Predictions of a model fitted to DFT (not first-principles results)

ML-r2SCAN meta-GGA run on amorphous Fe53B20Co13Cr14 (remark: a learned potential made the glass; the modulus is about 15% above a fully relaxed glass's) finished: Young's modulus = 170 GPa
ML-r2SCAN+rVV10 run on amorphous Zn61Si19Al11Sn9 oxide (remark: a learned potential made the glass) finished: formation energy = -2.11 eV/atom
ML-DFT (PBEsol) run on tetragonal Cu6CaGe2 in P4/mmm finished: formation energy = -0.19 eV per atom
ML-r2SCAN+rVV10 with HSE06 band edges run on film of hexagonal AlN(0001)A on hexagonal WSe2(0001) finished: valence offset (film less substrate) = -0.93 eV
an ML model of the study of a defect (r2SCAN+rVV10, against HSE06's band edges) run on orthorhombic Be2Cu3B3Te8 in P2221, hydrogen interstitial (H_i) (remark: further charges may be stable) finished: defect's formation energy in mid-gap, under the growth that favours it = 0.90 eV
ML-r2SCAN with hybrid band edges run on amorphous Al0.8Nb0.2O1.7 on GaN (remark: a learned potential made the glass; this method failed a lab check) finished: electron barrier = 1.91 eV
ML-r2SCAN meta-GGA run on tetragonal Ta2BaCsO6F in P4/mmm finished: mean electron effective mass = 0.51 electron masses
ML-DFT (PBEsol) run on tetragonal AgK5O2Se in P4/mmm finished: shear modulus = 11.2 GPa
ML-r2SCAN meta-GGA run on tetragonal CaBrF in P4/nmm finished: hole mass = 1.90 m_e
ML-r2SCAN meta-GGA run on monoclinic Sr4BaSi2Se4 in P21/m finished: formation energy = -1.76 eV per atom
ML-r2SCAN meta-GGA run on monoclinic InTlS3 in P21/c, 300 K finished: isotopically pure lattice thermal conductivity = 0.42 W/(m K)
ML-r2SCAN meta-GGA run on orthorhombic AlPt2Y2 in Immm finished: plasma frequency = 4.25 eV
ML-r2SCAN+rVV10 run on rhombohedral Sc8Zr6Sb2Se5Br14 in R-3m finished: bulk modulus = 31.2 GPa
ML-r2SCAN+rVV10 run on tetragonal UOBr3 in P42/mnm, (100)-oriented surface finished: surface energy = 0.14 J/m²
ML-r2SCAN meta-GGA run on Eu2Pd5P3 in C2/c, (111) surface finished: work function = 3.60 eV
ML-r2SCAN+rVV10 run on orthorhombic In3Pd2Y3 in Cmcm, (114)-oriented surface finished: work function = 3.81 eV
ML-r2SCAN+rVV10 with HSE06 band edges run on Zn(0001) on WO3(010) (monoclinic tungsten trioxide structure) finished: electron barrier = 0.12 eV
ML-r2SCAN meta-GGA run on triclinic NaPO3 in P-1, 300 K finished: isotopically pure lattice thermal conductivity = 1.61 W/(m K)
ML-HSE06+SOC run on Hg0.3125Cd0.125Mg0.5625S0.4375Se0.5625/Si0.03125Ge0.84375Sn0.125, pseudomorphic on GaAs(001) (remark: this method failed a lab check) finished: hole barrier from the first layer into the second = -1.83 eV
ML-r2SCAN+rVV10 run on orthorhombic PbS2 in Pbcn, (111)-oriented surface finished: surface energy = 0.37 J/m²
ML-HSE06+SOC run on GaP/GaAs, pseudomorphic on Al0.5Ga0.5P(001) (remark: this method failed a lab check) finished: electron barrier from the first layer into the second = -0.05 eV
ML-r2SCAN meta-GGA run on amorphous Al26B23Fe51 (remark: a learned potential made the glass; the modulus is about 15% above a fully relaxed glass's) finished: Young's modulus = 171 GPa
ML-rev-vdW-DF2 run on AsSBr in P-3m1 finished: estimated band gap = 1.04 eV
ML-HSE06 hybrid DFT run on triclinic CdHf2Cs2Br12 in P-1 finished: estimated band gap = 4.09 eV